# Surrogate-model predictions (not simulated directly)

Calculations on MnAlTeO₆ (Pc, No. 7) with ML-r²SCAN+U, with HSE06's ε∞ yield a total (electronic + ionic) dielectric constant of 12.0. With an ML model of the study of adsorption in HSE06 (starting from r²SCAN's structures), we obtain for a (0001)-oriented surface of Eu$_3$Ge$_8$H (R$\bar{3}$m) a ΔE$_{ads}$(NH$_3$) at the HSE06 level of -0.71 eV. Calculations on Cr$_2$Sr$_3$Si$_4$O$_{14}$ (C2/c) with ML-DFT-HSE06 yield an estimated energy gap of 4.67 eV. Calculations on CdSrSeS (P3m1) with ML-DFT-r2SCAN yield a r2SCAN-BTE orientationally averaged lattice thermal conductivity at room temperature in the isotopically pure limit of 2.66 W m-1 K-1. With ML-r²SCAN+rVV10, we obtain for wurtzite-type BeO (11$\bar{2}$0) with a Li (110) overlayer (remark: this method failed a lab check) a work of separation (WoS) of 0.63 J/m². With ML-r²SCAN+rVV10 with HSE06 band edges, we obtain for P-43m Cu3NbS4(110) on Fd-3m ZnAl2S4(110) a VBO (Cu$_3$NbS$_4$ relative to ZnAl$_2$S$_4$) of 1.17 eV. Calculations on ScHoSe$_3$ (Pnma) with ML-DFT-r2SCAN yield an incompressibility of 69 GPa. Calculations on a (001)-oriented surface of ordered PbSe$_{0.2}$S$_{0.8}$ (C2/m) with ML-r²SCAN+rVV10 yield an ionization potential of 4.57 eV. With ML-r²SCAN+U, we obtain for BaNb2VNi2O10 (I41/acd) (remark: without LO-TO splitting) an ω$_{max}$(Γ) of 879 cm⁻¹. With ML-DFT-r2SCAN, we obtain for amorphous Se-As-B (18 at.% As and 13 at.% B, balance Se) (remark: a learned potential made the glass) an ε$_s$ of 9.0. With ML-DFT-r2SCAN, we obtain for SnC (P6$_3$mc) an average linear thermal expansivity at room temperature of 3.7 10⁻⁶/K. Calculations on amorphous Si56Ge44 oxide with ML-DFT-r2SCAN (remark: a learned potential made the glass) yield an ε$_s$ of 4.48. Calculations on a (211)-oriented surface of chalcopyrite MgGeP$_2$ (from the bulk band edges) with ML-DFT-HSE06 yield an ionization potential of 5.59 eV. With ML-DFT-r2SCAN, we obtain for an isolated Ru impurity in Ti (P6$_3$/mmc) a heat of solution with respect to the pure elemental solute of -0.23 eV. Calculations on a (111)-oriented surface of K$_2$Se (Fm$\bar{3}$m) (from the bulk band edges) with ML-r²SCAN+rVV10 yield an ionization potential of 3.48 eV. Calculations on the (100) surface of Si19C4 (I-43m) with ML-DFT-r2SCAN yield a surface energy γ of 1.47 J/m². With ML-DFT-r2SCAN, we obtain for a (131)-oriented surface of La$_6$Se$_2$S$_3$ (C2/m) a work function of 2.33 eV. Calculations on RuAg$_2$ZnTi$_2$ (P$\bar{6}$m2) with ML-r²SCAN+rVV10 yield a shear modulus G of 46.3 GPa. Calculations on the junction between GeSn (12.5% Sn) and Si$_{0.65625}$Ge$_{0.25}$Sn$_{0.09375}$, strained to Si$_{0.25}$Ge$_{0.75}$ (001) with ML-HSE06 with spin–orbit coupling (remark: this method failed a lab check) yield a CBO (Si$_{0.65625}$Ge$_{0.25}$Sn$_{0.09375}$ relative to Ge$_{0.875}$Sn$_{0.125}$) of -0.20 eV. With ML-DFT-r2SCAN, we obtain for a neutral vacancy on the iron sublattice (VFe) in Ir$_2$Cu$_4$FeAl$_9$Ca (P$\bar{4}$3n) (iron chemical potential at its upper limit) an energy of formation of 1.10 eV. Calculations on VH$_2$ on BeTe (001) with ML-DFT-r2SCAN yield an interfacial energy of 1.11 J/m². Calculations on Ag$_3$TlS$_2$ (Pbcn) with ML-r²SCAN+D4 yield a total (electronic + ionic) dielectric constant of 25.0. Calculations on amorphous Se-Te-As (23 at.% Te and 2 at.% As, balance Se) with ML-r²SCAN with HSE06's shift (remark: a learned potential made the glass; this method failed a lab check) yield an estimated Tauc gap of 1.04 eV. Calculations on Sb$_2$Te$_3$ (0001) [R$\bar{3}$m]/HfZrO$_4$ (102) [P2$_1$] [ferroelectric hafnia (210)] with ML-r²SCAN+rVV10 (remark: this method failed a lab check) yield a work of interfacial separation of 0.44 J/m². Calculations on the (120) surface of Zn15AlTe15 (Pmn21) with an ML model of the study of adsorption in HSE06 (starting from r²SCAN's structures) yield an E$_{ads}$(O) from HSE06 of -0.59 eV. Calculations on the junction between CaHfO$_3$ and NaTa$_{0.5}$Sb$_{0.5}$O$_3$, strained to SrTiO$_3$ (001) with an ML model of a dielectric-dependent hybrid with spin–orbit coupling (remark: this method failed a lab check) yield a CBO (NaTa$_{0.5}$Sb$_{0.5}$O$_3$ relative to CaHfO$_3$) of -1.71 eV. Calculations on K3LiSiO4 (P21/c) with ML-DFT-HSE06 yield an estimated energy gap of 5.49 eV. With ML-DFT-HSE06, we obtain for V$_8$YIn$_7$O$_{32}$ (C2/m) an estimated energy gap of 4.53 eV. With ML-DFT-r2SCAN, we obtain for a neutral vacancy on the copper sublattice (VCu) in AlMn$_4$CuSe$_8$ (F$\bar{4}$3m) (copper chemical potential at its upper limit) an energy of formation of 0.78 eV. With ML-DFT-r2SCAN, we obtain for HfNbAl6 (P4/mmm) a plasma energy ħω_p of 2.97 eV. With ML-DFT-HSE06, we obtain for Sb on Sn's site in Li4SnO4 (Cmcm) (remark: further charges may be stable) a (0/-) CTL above the VBM of 4.01 eV. Calculations on Cu$_3$Te$_2$H$_3$S$_6$ (P3m1) with ML-HSE06, on the structure from r²SCAN+rVV10 yield an ion-clamped dielectric constant from the HSE06 hybrid functional of 6.88.